Surrogate-model predictions for materials that may not exist:

## Ac7VN8 [No. 225]
ML-DFT-r2SCAN results
mean linear CTE at room temperature: 11.1 ppm/°C

## monoclinic TaSb2(001) contact to rhombohedral Ba3Nb2O8(01-15)
ML-r²SCAN+rVV10 with HSE06 band edges results
remark: this method failed a lab check
barrier height ΦBn: 1.37 eV

## Ni2RuIn5 [P-31m]
ML-DFT-r2SCAN results
intraband plasma frequency: 4.38 eV

## LaBr3 [No. 176], Br vacancy
ML-DD-RSH-CAM results
remark: further charges may be stable
trap level Et − Ev (0/-1): 5.10 eV

## Tl2BiSbO6 [No. 148]
ML-GW (G0W0 from r²SCAN) results
estimated bandgap: 2.00 eV

## Pd [Im-3m], dilute Ca solute
ML-DFT-r2SCAN results
enthalpy of dissolution of the solute from its elemental form: -1.94 eV

## P42/mnm MgF2(110) on Cmc21 K2S3(110)
ML-r²SCAN+rVV10 with HSE06 band edges results
hole barrier from MgF2 into K2S3: -6.06 eV

## Cr5Ni3Ag4O17 [No. 12]
ML-DFT-r2SCAN results
estimated bandgap: 0.00 eV

## LaBiSn2O7 [No. 74]
ML-DFT-r2SCAN results
hole effective mass mh*: 2.16 m0

## Rb4TlCl5 [I4/m], (101) surface
ML-DFT-r2SCAN results
specific surface energy: 0.18 J/m^2

## Ir5Sb7 [I4mm]
ML-PBEsol with spin–orbit coupling results
electron-phonon resistivity at 300 K: 54 μΩ-cm

## CdSe/In0.5Al0.375Ga0.125P on In0.375Al0.625As(001)
ML-HSE06 with spin–orbit coupling results
remark: this method failed a lab check
hole barrier from CdSe into In0.5Al0.375Ga0.125P: -0.17 eV

## AgCuIn2Sn2S8 [No. 44]
ML-DFT-r2SCAN results
static dielectric constant: 13.8

## film of tetragonal ZrH2(112) on cubic InP(110)
ML-r²SCAN+rVV10 results
remark: this method failed a lab check
work of separation: 1.56 J/m^2

## Cd(0001)/fluorite-type PbF2(111)
ML-r²SCAN+rVV10 with HSE06 band edges results
barrier height ΦBn: 1.87 eV

## SrCo2SO6 [No. 146]
ML-r²SCAN+U results
me*: 11.0 m0